{"compound": "Na₂HfF₆", "space_group": "P3̄1m", "method": "ML-r²SCAN", "optical dielectric constant": 2.00}
{"compound": "Na₅Ho₄Si₄O₁₆F", "space_group": "I4̄", "system": "v_{F}", "method": "ML-DD-RSH-CAM", "remark": "further charges may be stable; 4f levels left out", "(0/-1) CTL above the VBM [eV]": 7.51}
{"compound": "InGe", "space_group": "P63/mmc", "system": "(11-22) surface", "method": "ML-RPBE", "ΔE_H (RPBE) [eV]": 0.25}
{"compound": "Sr₄V₂O₉", "space_group": "P6₃/m", "system": "Oᵢ", "method": "ML-r²SCAN with HSE06 band edges", "remark": "further charges may be stable", "(0/-1) CTL above the VBM [eV]": 2.40}
{"compound": "CuTa₂O₆", "space_group": "P2₁/c", "method": "ML-r²SCAN+U", "formation energy from the elements [eV/atom]": -2.65}
{"compound": "Zr6In2SnMo2", "space_group": "I4/mcm", "method": "ML-r²SCAN", "B_0 [GPa]": 118}
{"compound": "Ba2Ni3", "space_group": "Cmce", "system": "(100) surface", "method": "ML-r²SCAN", "surface energy σ [J m-2]": 0.34}
{"compound": "Cu₄OF₆", "space_group": "P6₃mc", "method": "ML-r²SCAN", "rigidity modulus [GPa]": 26.0}
{"compound": "Hg2NBr", "space_group": "P63/mmc", "system": "C on N's site", "method": "ML-r²SCAN+rVV10 with HSE06 band edges", "remark": "further charges may be stable", "(+1/0) CTL above the VBM [eV]": 0.71}
{"compound": "Li₃I₂Cl", "space_group": "Cmcm", "method": "ML-HSE", "estimated VBM–CBM gap [eV]": 5.56}
{"compound": "Ti", "space_group": "P6₃/mmc", "system": "single nickel impurity atom", "method": "ML-r²SCAN", "solution enthalpy referenced to the pure solute element [eV]": 0.26}
{"compound": "InAs0.6875Sb0.3125/In0.625Al0.375As0.4375Sb0.5625 on InAs(001)", "method": "ML-HSE06 with spin–orbit coupling", "remark": "this method failed a lab check", "VBO (InAs₀.₆₈₇₅Sb₀.₃₁₂₅ relative to In₀.₆₂₅Al₀.₃₇₅As₀.₄₃₇₅Sb₀.₅₆₂₅) [eV]": 0.06}
{"compound": "junction between NaSbO₃ and SrZrₓHf₁₋ₓO₃ (x = 0.25), strained to SrTiO₃ (001)", "method": "an ML model of a dielectric-dependent hybrid with spin–orbit coupling", "remark": "this method failed a lab check", "CBO (SrZr₀.₂₅Hf₀.₇₅O₃ relative to NaSbO₃) [eV]": 3.34}
{"compound": "KI₃", "space_group": "Pnma", "method": "ML-r²SCAN and r²SCAN+rVV10", "ε_s": 8.9}
{"compound": "(010) K₈Bi₂SrO₁₀ surface", "space_group": "C2/m", "system": "from the bulk band edges", "method": "ML-r²SCAN", "IP [eV]": 3.55}
{"compound": "MgF2", "space_group": "P42/mnm", "system": "S on F's site", "method": "ML-HSE", "remark": "further charges may be stable", "(+1/0) CTL above the VBM [eV]": 3.08}